Learned estimates of DFT results for materials that may not exist

formula & symmetry & system & theory & result \\
\hline
CuPd(110) coating on HfN(110) (rock salt type) & - & - & ML-r2SCAN+rVV10 & equilibrium interface separation d$_{eq}$ 2.1 Å \\
Fe2MoO6 & R3m & - & ML-DFT-r2SCAN & electron effective mass in the ab plane 6 m₀ \\
orthorhombic RbPr$_{2}$CuSe$_{4}$ & Cmcm & - & ML-r2SCAN+rVV10 & vibrational free energy at 200 K -12 meV atom⁻¹ \\
orthorhombic Ba$_{2}$CaSb$_{2}$ & Ibam & - & ML-r2SCAN+rVV10 & elastic constant C$_{11}$ 49 GPa \\
tetragonal Li$_{2}$WSe$_{4}$ & I-42m & - & ML-r2SCAN+SOC & conduction-electron spin splitting 0 meV \\
orthorhombic Ca$_{6}$Ge$_{2}$NTe & Pmmn & - & ML-r2SCAN+rVV10 & ρ$_{0λ}$ along the best axis 28 ×10⁻¹⁶ Ω m² \\
monoclinic RbLaCoMoO$_{6}$ & P2$_{1}$ & - & ML-r2SCAN+U and HSE06 & R (below E$_{g}$) 0.13 \\
Sr5Ca9Cu3NiPd3 & F-43m & - & ML-DFT-r2SCAN & C$_{abs}$/V of a small sphere in water (700–1350 nm) 6.3 μm²/μm³ \\
monoclinic AcInBiSb & P2$_{1}$/m & - & ML-DFT-r2SCAN & Poisson ratio 0.27 \\
trigonal YCuTe$_{2}$ & P-3m1 & 300 K & ML-DFT-r2SCAN & frequency at which the normalised accumulated lattice thermal conductivity reaches 90% 88 cm⁻¹ \\
monoclinic ZrSn$_{2}$F$_{8}$ & C2/c & - & ML-r2SCAN+rVV10 & estimated V(∂E$_{g}$^dir/∂V) 2.2 eV \\
Cr3AsO6 & Pnma & - & ML-r2SCAN+U and HSE06 & highest infrared intensity among the vibrational modes 1163 km/mol \\